{"formula": "amorphous aluminum silicon yttrium titanium oxide (Si/(Al+Si+Y+Ti) = 0.3, Y/(Al+Si+Y+Ti) = 0.16, Ti/(Al+Si+Y+Ti) = 0.07)", "xc": "ML-DFT (r2SCAN)", "remark": "a learned potential made the glass", "formation energy [eV/atom]": -3.18}
{"formula": "Ti8LaO4", "sg": "P-4m2", "xc": "ML-DFT (r2SCAN)", "formation energy [eV per atom]": -1.78}
{"formula": "La2Mg2Al2VO10", "sg": "Pmm2", "case": "La migration by the vacancy mechanism, charge: 3, path: the easiest", "xc": "ML-r2SCAN on a learned potential's paths", "migration barrier [eV]": 3.55}
{"formula": "RbSmZnS3", "sg": "Cmcm", "xc": "ML-hybrid DFT (HSE06)", "remark": "4f levels left out", "predicted band gap [eV]": 3.55}
{"formula": "tetragonal Cu2ZnSiTe4(110) on top of hexagonal ScAl3C3(0001)", "xc": "ML-r2SCAN+rVV10 with HSE06 band edges", "valence offset (film less substrate) [eV]": -0.45}
{"formula": "ScTh3P2O3N", "sg": "P21/m", "xc": "ML-DFT (r2SCAN)", "hole mass [m_e]": 0.59}
{"formula": "amorphous silicon tantalum oxide (Ta/(Si+Ta) = 0.25)", "xc": "an ML model of a learned potential", "density [g/cm³]": 3.40}
{"formula": "Mn", "sg": "P4132", "case": "dilute Y solute", "xc": "ML-DFT (r2SCAN)", "heat of solution from its element [eV]": 0.99}
{"formula": "a-Ti0.8Mg0.2O1.1N0.47/GaN interface", "xc": "ML-r2SCAN with hybrid band edges", "remark": "a learned potential made the glass; this method failed a lab check", "electron barrier [eV]": 0.19}
{"formula": "SnGe7Sb4S8", "sg": "R3m", "xc": "ML-r2SCAN+rVV10", "bulk modulus [GPa]": 32.9}
{"formula": "RaCaZn2BO3F5", "sg": "P-6", "case": "O vacancy, in the growth that favours it most", "xc": "ML-r2SCAN with HSE06 band edges", "remark": "further charges may be stable", "formation energy with Fermi level in mid gap [eV]": 1.65}
{"formula": "CaSi/β-Ga2O3(-201) interface", "xc": "ML-DFT (r2SCAN)", "interface energy [J/m²]": -3.98}